Estimated by a model fitted to DFT

According to ML-predicted HSE06, a complex of an Al atom occupying a C site and Te at a C site in diamond (C) has a neutral-state association energy of 3.67 eV.
According to ML-estimated HSE06, an O vacancy beside a Lu_Ga substitution in crystalline InGaZnO4, with Ga and Zn ordered in rows has a binding energy in the neutral charge state of -0.03 eV.
According to ML-predicted HSE06, a nearest-neighbor pair of an O interstitial and Cl in place of one N atom in wurtzite GaN has an energy gain upon Cl_N(+2) + O_i(-2) → Cl_N–O_i(0) of 2.48 eV.
According to ML-predicted HSE06, the nearest-neighbour pair of N on the O sublattice and one Cd atom in place of a host Al atom in θ-Al2O3 has a reaction energy gain for Cd_Al(+1) + N_O(+2) → Cd_Al–N_O(+3) of 1.98 eV.
According to ML-estimated r2SCAN, the Ga interstitial in the +3 charge state in ZrO2 (tetragonal) has an activation energy for migration of 1.99 eV.
According to ML-estimated HSE06, a Ge atom occupying an In site paired with a Na interstitial in bixbyite In2O3 [Ia-3] has a binding energy of the neutral pair of -0.17 eV.
According to surrogate HSE06, Mg on Hf's site next to Re on Hf's site in monoclinic HfO2 has a pair binding energy at total charge -2 of 0.13 eV.
According to ML-estimated r2SCAN, Sb migration by the interstitial mechanism in ZrSiO4 [I41/amd] (zircon-type, charge 0) has a kinetic barrier to long-range diffusion of 0.41 eV.
At the ML-estimated HSE06 level, Ti occupying one Al site as a nearest neighbour of Cd at a site normally held by Al in wurtzite AlN shows a pair binding energy at total charge 0 of 0.7 eV.
At the surrogate HSE06 level, Ge substituting for Sn with the S-on-O substitution as its nearest neighbour in cassiterite (SnO2) (remark: shallow levels aren't counted) shows a +4/+2 ionization level above the VBM of 1.02 eV.
At the ML-predicted HSE06 level, the 1NN complex of substitutional F on the O site with a single C atom replacing Hf in hafnon, HfSiO4 shows a fixed-charge binding energy for C_Hf(0) + F_O(+1) → C_Hf–F_O(+1) of 1.28 eV.
At the ML-estimated r2SCAN level, the Mg_Si-V_Si pair, q = -2 in SiC (4H) shows a diffusion barrier of 3.91 eV.
According to ML-predicted HSE06, the Li_Al-Sn_Al pair in rhombohedral LaAlO3 [R-3c] (remark: shallow levels aren't counted) has a location of ε(+3/+2) above the valence band edge of 0.04 eV.
At the ML-predicted HSE06 level, potassium at a gallium site paired with a magnesium atom occupying a gallium site in monoclinic Ga2O3 shows a binding energy (Fermi level at the host's own trapped hole's level) of 0.72 eV.
According to surrogate HSE06, Si at a N site paired with a Sn atom occupying a Si site in β-Si3N4 has a Fermi-level-dependent binding energy at mid-gap of 1.24 eV.
At the ML-r2SCAN level, the Sn_Si–V_Si complex in CoSi2 [Fm-3m] (fluorite-type) shows a hopping barrier for long-range diffusion of 2.13 eV.
At the ML-HSE06 level, substitutional Na on the B site as a nearest neighbour of an interstitial Ni atom in bulk hexagonal BN shows a binding energy (positive if they attract) (between neutral defects) of 4.19 eV.
According to estimated HSE06, the first-neighbour pair formed by substitutional Ag on the Zn site and the Ni interstitial in wurtzite ZnO [P63mc] (remark: shallow levels aren't counted) has a ε(+1/0) referenced to the valence band edge of 1.41 eV.
At the surrogate HSE06 level, the W_Y-H_i pair in cubic Y2O3 [Ia-3] (remark: shallow levels aren't counted) shows a +1/0 level, VBM-referenced of 3.73 eV.
According to ML-estimated HSE06, the Be_Ga-Te_As complex in zinc-blende GaAs has a neutral-state association energy of 1.83 eV.
At the surrogate HSE06 level, interstitial Mo atoms carrying total charge +1 in CaF2 (fluorite-type) shows a kinetic barrier to long-range diffusion of 2.01 eV.
At the ML-estimated HSE06 level, Ag occupying one Sn site and the Cl-on-O substitution side by side in α-SnO [P4/nmm] shows a pair binding energy (Ag_Sn(0) + Cl_O(+1) → Ag_Sn–Cl_O(+1)) of 0.41 eV.
At the estimated r2SCAN level, Nb atom at an interstitial site [+3] in Si2N2O [Cmc21] (orthorhombic) shows a kinetic barrier to long-range diffusion of 1.16 eV.
At the ML-HSE06 level, a complex of Mn substituting for Ge and the Al_Ge substitutional defect at nearest-neighbour separation in alpha-quartz GeO2 [P3121] shows a charge-conserving binding energy for Al_Ge(-1) + Mn_Ge(-1) → Al_Ge–Mn_Ge(-2) of -0.74 eV.